| formula | space group | theory | VB1–VB2 splitting [eV] |
|---|---|---|---|
| Zr2LiRb2KS6 | No. 82 | ML-r²SCAN+rVV10 | 0.012 |